Hg₂AgBaS₄O₁₅ (No. 1) by ML-r2SCAN → ΣI_IR 14336 km/mol
SmBTe₃ (No. 33) by ML-r2SCAN → ΣI_IR 1752 km/mol
MoO₂F₂ (No. 26) by ML-r²SCAN+rVV10 and r²SCAN → ΣI_IR 4154 km/mol
TaScCs₄O₆ (No. 15) by ML-r2SCAN → ΣI_IR 7776 km/mol